# Estimates from a network trained on simulations for possibly hypothetical materials

the InGaAs2(001)/V2AlC interface was studied in ML-r²SCAN, where its interface energy equals 0.68 J/m².